Machine-learning estimates, not calculations

* TiGa3 (112) covered by LaRh2 (110): ML-r2SCAN+rVV10 work of separation per unit area 3.17 J/m²
* LiI (100) covered by Ru (0001): ML-r2SCAN+rVV10 (remark: this method failed a lab check: work of separation) work of separation per unit area 0.72 J/m²
* BaZnO2 (10-10) covered by MgF2 (110): ML-r2SCAN+rVV10 work of separation per unit area 1.41 J/m²
* LaRh (111) covered by Ti3AlN (110): ML-r2SCAN+rVV10 work of separation per unit area 3.15 J/m²
* Bi2Al4O9 (010) covered by Pd5B2 (100): ML-r2SCAN+rVV10 (remark: this method failed a lab check: work of separation) work of separation per unit area 0.77 J/m²
* Cr5B3 (001) covered by TiSb2 (101): ML-r2SCAN+rVV10 work of separation per unit area 3.75 J/m²
* Fd-3m HfMo2(110) on Fm-3m Ir2P(110): ML-r2SCAN+rVV10 work of separation per unit area 5.32 J/m²
* CuBSe2 (101) covered by Cu (110): ML-r2SCAN+rVV10 (remark: this method failed a lab check: work of separation) work of separation per unit area 1.88 J/m²
* LiAlO2 (100) with a Hf (0001) overlayer: ML-r2SCAN+rVV10 (remark: this method failed a lab check: a work of adhesion's change between two substrates) interface separation energy 0.89 J/m²
* VH2 (111) covered by Mo (110): ML-r2SCAN+rVV10 work of separation per unit area 4.32 J/m²
* TmMg (110) covered by TaIr3 (100): ML-r2SCAN+rVV10 work of separation per unit area 4.54 J/m²
* Pb(001) on Si-ended CoSi(111) (FeSi structure): ML-r2SCAN+rVV10 (remark: this method has passed no lab check, and failed one on pairs that react) interface separation energy 1.89 J/m²
* V2MoO8 (010) covered by Ba2ZnSb2 (011): ML-r2SCAN+rVV10 work of separation per unit area 1.41 J/m²
* NbO (110) with a CuAu (101) overlayer: ML-r2SCAN+rVV10 (remark: this method has passed no lab check, and failed one on pairs that react) interface separation energy 2.47 J/m²
* P63mc CdSe(11-20) on P-1 HfZrO4(001) [baddeleyite (001)]: ML-r2SCAN+rVV10 work of separation per unit area 0.83 J/m²
* BaF2 (110) covered by CoAl (110): ML-r2SCAN+rVV10 (remark: this method failed a lab check: work of separation) work of separation per unit area 0.41 J/m²
* 4H-structured SiC (10−10) with an Ir (001) overlayer: ML-r2SCAN+rVV10 (remark: this method failed its lab check) interface separation energy 4 J/m²
* In6S7 (100) covered by Pd3Sn (110): ML-r2SCAN+rVV10 (remark: this method failed a lab check: work of separation) work of separation per unit area 1.78 J/m²
* FePt (101) covered by Ir3Si4 (100): ML-r2SCAN+rVV10 work of separation per unit area 3.2 J/m²
* Ba2ZnAs2 (010) covered by NbTe4 (100): ML-r2SCAN+rVV10 (remark: this method failed a lab check: work of separation) work of separation per unit area 0.68 J/m²
* B (10-11) covered by LiGa (111): ML-r2SCAN+rVV10 (remark: this method failed a lab check: work of separation) work of separation per unit area 2.38 J/m²
* LaH2 (111) covered by Zr3AlN (001): ML-r2SCAN+rVV10 work of separation per unit area 1.67 J/m²
* LaZn (110) covered by PdCoO2 (01-12): ML-r2SCAN+rVV10 work of separation per unit area 2.95 J/m²
* Cmcm ScGe(111) on P63mc CdS(10-10): ML-r2SCAN+rVV10 (remark: this method failed a lab check: work of separation) work of separation per unit area 0.93 J/m²
* Fm-3m ScSe(100) on I41md NbP(001): ML-r2SCAN+rVV10 work of separation per unit area 2.06 J/m²
* Ga2Te5 (101) covered by Ti6Ge5 (010): ML-r2SCAN+rVV10 (remark: this method failed a lab check: work of separation) work of separation per unit area 1.72 J/m²
* YPd3 (111) covered by HfH2 (101): ML-r2SCAN+rVV10 work of separation per unit area 2.73 J/m²
* Cmcm CaAg(010) on C2/m AlNbO4(110): ML-r2SCAN+rVV10 (remark: this method failed a lab check: work of separation) work of separation per unit area 1.36 J/m²
* RbTmO2 (0001) covered by Pt2Te3 (0001): ML-r2SCAN+rVV10 (remark: this method failed a lab check: work of separation) work of separation per unit area 0.29 J/m²
* BaTe3 (001) covered by Ag (111): ML-r2SCAN+rVV10 (remark: this method failed a lab check: work of separation) work of separation per unit area 0.98 J/m²
* VTc (111) covered by Cr (110): ML-r2SCAN+rVV10 work of separation per unit area 4.33 J/m²
* SiC (110) [F-43m] covered by Nb3Pt (100): ML-r2SCAN+rVV10 (remark: this method failed a lab check: work of separation) work of separation per unit area 3.98 J/m²